{"compound": "CsRhH4", "space_group": "P-1, #2", "method": "ML-r²SCAN", "rigidity modulus [GPa]": 8}
{"compound": "Ni2Pt2In", "space_group": "C2/c, #15", "method": "ML-r²SCAN", "rigidity modulus [GPa]": 55}
{"compound": "Ta3Mn2Rh", "space_group": "Pmm2, #25", "method": "ML-r²SCAN", "rigidity modulus [GPa]": 96}
{"compound": "Na3Os2Sb5", "space_group": "R-3m, #166", "method": "ML-r²SCAN", "rigidity modulus [GPa]": 25}
{"compound": "NaCuS2", "space_group": "Cccm", "method": "ML-r²SCAN", "rigidity modulus [GPa]": 16}
{"compound": "In6WO12", "space_group": "R-3", "method": "ML-r²SCAN", "rigidity modulus [GPa]": 68}
{"compound": "KNi2Ga4", "space_group": "Pbam, #55", "method": "ML-r²SCAN", "rigidity modulus [GPa]": 33}
{"compound": "VGaSnPt9", "space_group": "Pmc21", "method": "ML-r²SCAN", "rigidity modulus [GPa]": 73}